# Approximate values from a learned model for known or invented materials

[ML-r2SCAN] TmSiMg in Pnma, Mg and Si on each other's sites, charge: 0: energy required to interchange two atoms on nearby lattice sites = 2.13 eV
[ML-r2SCAN] Sr2ZnNiO5 in #189, one zinc and one nickel atom with their lattice sites swapped, charge: 0: energy required to interchange two atoms on nearby lattice sites = 1.14 eV
[ML-r2SCAN] Y4CSe in #10, one carbon and one selenium atom with their lattice sites swapped, charge: 0: energy required to interchange two atoms on nearby lattice sites = 0.60 eV
[ML-r2SCAN+rVV10] ordered Mg0.5Cd0.5CoTe2 in #121, one cobalt and one magnesium atom with their lattice sites swapped, charge: 0: energy required to interchange two atoms on nearby lattice sites = 0.24 eV
[ML-r2SCAN+rVV10] Y2Se3 in R-3m, Y and Se on each other's sites, charge: 0: energy required to interchange two atoms on nearby lattice sites = 8.68 eV
[ML-r2SCAN] Ba2Au3Sn5 in #15, one tin and one gold atom with their lattice sites swapped, charge: 0: energy required to interchange two atoms on nearby lattice sites = 0.53 eV
[ML-r2SCAN+U] Pr2MnZrO6 in #14, one manganese and one praseodymium atom with their lattice sites swapped, charge: 0: energy required to interchange two atoms on nearby lattice sites = 2.56 eV
[ML-r2SCAN] NiGe2 in Cmce, Ge and Ni on each other's sites, charge: 0: energy required to interchange two atoms on nearby lattice sites = 1.68 eV